Machine-learning estimates, not calculations

* Pt3Sn(111) on NbSi2(0001) (C40 structure): estimated r²SCAN+rVV10 (remark: this method has passed no lab check, and failed one on pairs that react) ideal work of separation 3.78 J/m2
* bcc chromium(100) on top of B2 HoHg(100): estimated r²SCAN+rVV10 ideal work of separation 2.59 J/m2
* P63/mcm Zr5Si3(10-10) on Pnma Ca3SiO(001): estimated r²SCAN+rVV10 (remark: this method failed a lab check: work of separation) ideal work of separation 1.26 J/m2
* cubic germanium telluride (100) on top of tetragonal Ba$_3$TiS$_5$(001): estimated r²SCAN+rVV10 ideal work of separation 0.67 J/m2
* hexagonal dihafnium sulfide (0001) on top of rhombohedral bismuth telluride (0001): estimated r²SCAN+rVV10 (remark: this method failed a lab check: work of separation) ideal work of separation 1.85 J/m2
* Pnma SrHfO3(010) on P4/nmm BaHfN2(001): estimated r²SCAN+rVV10 ideal work of separation 2.83 J/m2
* CoAl(110) on Li2SiO3(100) (lithium metasilicate structure): estimated r²SCAN+rVV10 (remark: this method failed a lab check: a work of adhesion's change between two substrates) ideal work of separation 0.47 J/m2
* fcc copper(111) on top of tetragonal potassium tetrachloroplatinate (001): estimated r²SCAN+rVV10 (remark: this method failed a lab check: work of separation) ideal work of separation 0.22 J/m2
* body-centered cubic niobium(110) on top of titanium disilicide (010) [Fddd]: estimated r²SCAN+rVV10 ideal work of separation 4.02 J/m2
* cubic nickel monoaluminide (110) on top of cubic scandium antimonide (100): estimated r²SCAN+rVV10 ideal work of separation 1.59 J/m2
* tetragonal bismuth oxyfluoride (001) on top of cubic indium phosphide (100): estimated r²SCAN+rVV10 ideal work of separation 0.46 J/m2
* Ta-terminated ε-Fe2N-type ditantalum nitride (10$\bar{1}$1) covered by titanium nitride (001): estimated r²SCAN+rVV10 (remark: this method has passed no lab check, and failed one on pairs that react) ideal work of separation 2.77 J/m2
* I-42d CuGaSe2(101) on I4/mmm Ba2HfS4(110): estimated r²SCAN+rVV10 ideal work of separation 0.65 J/m2
* cubic LaCd(110) on top of rhombohedral lanthanum aluminate (10$\bar{1}$4): estimated r²SCAN+rVV10 (remark: this method failed a lab check: work of separation) ideal work of separation 1.81 J/m2
* rutile-type ruthenium dioxide (110) on top of cubic cesium auride (110): estimated r²SCAN+rVV10 (remark: this method failed a lab check: work of separation) ideal work of separation 0.92 J/m2
* tetragonal MnPd(110) on top of tetragonal Ag$_2$BaGeS$_4$(110): estimated r²SCAN+rVV10 (remark: this method failed a lab check: work of separation) ideal work of separation 1.5 J/m2
* Fe2P-type palladium silicide (11$\bar{2}$1) on top of foordite tin niobate (100): estimated r²SCAN+rVV10 (remark: this method failed a lab check: work of separation) ideal work of separation 0.9 J/m2
* Pnma BiF3(010) on R-3m Sb2Te3(0001): estimated r²SCAN+rVV10 ideal work of separation 0.24 J/m2
* Cr(110) on BaO-ended BaTiO3(001) (cubic perovskite structure): estimated r²SCAN+rVV10 (remark: this method failed a lab check: a work of adhesion's change between two substrates) ideal work of separation 0.88 J/m2
* fluorite-type dysprosium dihydride (111) on top of hexagonal gallium nitride (0001)A: estimated r²SCAN+rVV10 (remark: this method failed a lab check: work of separation) ideal work of separation 2.76 J/m2
* Pa-3 PdAs2(110) on I4mm Pb2ZrTiO6(110) [perovskite (100)]: estimated r²SCAN+rVV10 (remark: this method failed a lab check: work of separation) ideal work of separation 0.63 J/m2
* α-Co$_2$Si(101) on top of cubic SrMg(110): estimated r²SCAN+rVV10 ideal work of separation 2.58 J/m2
* B35 CoSn(10$\bar{1}$0) on top of body-centered cubic sodium(110): estimated r²SCAN+rVV10 ideal work of separation 1.29 J/m2
* cubic cobalt disilicide (110) on top of stannite-type silver zinc tin sulfide (001): estimated r²SCAN+rVV10 (remark: this method failed a lab check: work of separation) ideal work of separation 0.96 J/m2